Machine-learning estimates, not calculations

β-Ga2O3 (C2/m), Se atom occupying an O lattice site neighboring a B atom occupying a Ga lattice site by estimated HSE06 (remark: shallow levels aren't counted) => charge-state transition level (4+/2+) referenced to the VBM 0.94 eV